Estimated by a model fitted to DFT

Crystal & Method & Ideal work of separation [J/m2] \\
\hline
P6422 TaSi2(10-10) on Fm-3m ZrN(100) & ML-r2SCAN+rVV10 & 2.7 \\
P-3m1 Ti2O(0001) grown on P63/mmc Ti3Al(20-21) & ML-r2SCAN+rVV10 & 4.4 \\